ML estimates for known or invented materials (not simulated directly).

When the (110) surface of ZrCr2 (space group Cmcm) is calculated with ML-r2SCAN meta-GGA, the surface energy is 2.0 J/m².
When the (10-17) face of NaS2Sb (space group R-3m, #166) is calculated with ML-r²SCAN+rVV10, the surface energy is 0.4 J/m².
We ran ML-r2SCAN meta-GGA on the (110) face of BN2O6P3 (space group C2, #5) and found that its surface energy is 1.0 J/m².
When the (132) face of Be2CdS3 (space group Fdd2, #43) is calculated with ML-r2SCAN meta-GGA, the surface energy is 0.5 J/m².
We ran ML-r2SCAN meta-GGA on the (151) face of AlCo4Ni5 (space group Cmmm, #65) and found that its surface energy is 2.3 J/m².
When the (213) surface of ZrNb3Ga12B8 (space group I-4) is calculated with ML-r2SCAN meta-GGA, the surface energy is 1.3 J/m².
We ran ML-r2SCAN meta-GGA on the (10-1) face of As16P2S15Si15 (space group P1, #1) and found that its surface energy is 0.2 J/m².
When the (10-5) face of Ge9N16Zn6 (space group C2/m, #12) is calculated with ML-r2SCAN meta-GGA, the surface energy is 1.7 J/m².
When the (110) face of BaGeHfO6Sr (space group F-43m, #216) is calculated with ML-r2SCAN meta-GGA, the surface energy is 1.4 J/m².
We ran ML-r²SCAN+rVV10 on the (11-23) face of B4Ni (space group R-3m, #166) and found that its surface energy is 2.0 J/m².
When the (130) face of Ta4Zn5 (space group I4/m, #87) is calculated with ML-r2SCAN meta-GGA, the surface energy is 2.1 J/m².
When the (001) face of Ag31HfS32 (space group Imm2, #44) is calculated with ML-r2SCAN meta-GGA, the surface energy is 0.3 J/m².
When the (100) face of AlB4Fe3 (space group Pmmm, #47) is calculated with ML-r2SCAN meta-GGA, the surface energy is 2.3 J/m².
When the (100) face of AlRe2V (space group Fm-3m, #225) is calculated with ML-r2SCAN meta-GGA, the surface energy is 3.1 J/m².
When the (100) surface of YIn (space group Pm-3m) is calculated with ML-r2SCAN meta-GGA, the surface energy is 1.2 J/m².
We ran ML-r²SCAN+rVV10 on the (10-14) face of In3Rb3Rh9Sn8 (space group P-6m2, #187) and found that its surface energy is 0.8 J/m².
When the (110) face of AlFe2Os (space group F-43m, #216) is calculated with ML-r2SCAN meta-GGA, the surface energy is 2.4 J/m².
We ran ML-r2SCAN meta-GGA on the (111) face of CaCrCu4 (space group P-1, #2) and found that its surface energy is 1.3 J/m².
When the (0001) face of CdMnO6Te (space group P312, #149) is calculated with ML-r²SCAN+U, the surface energy is 0.9 J/m².
We ran ML-r2SCAN meta-GGA on the (001) face of Ca5SiZn2 (space group I4/mcm, #140) and found that its surface energy is 0.7 J/m².
When the (10-13) face of Fe3Ga (space group P63/mmc, #194) is calculated with ML-r2SCAN meta-GGA, the surface energy is 2.0 J/m².
When the (100) face of F39Ga7In14Te (space group C2, #5) is calculated with ML-r²SCAN+rVV10, the surface energy is 0.3 J/m².
When the (01-12) face of Br6InScTl2 (space group R-3, #148) is calculated with ML-r2SCAN meta-GGA, the surface energy is 0.1 J/m².
We ran ML-r2SCAN meta-GGA on the (331) face of B4Pd5 (space group F-43m, #216) and found that its surface energy is 1.3 J/m².